These calculated values have been blurred a little, so none is exact

4H-SiC (space group P6₃mc), B_Si–S_C by approximate HSE06 hybrid DFT → binding energy for Fermi energy at mid-gap (energy released on pairing) 2.16 eV
α-Ge, S_Ge–Si_Ge by approximate HSE06 hybrid DFT → binding energy for Fermi energy at the conduction band edge (energy released on pairing) 0.2 eV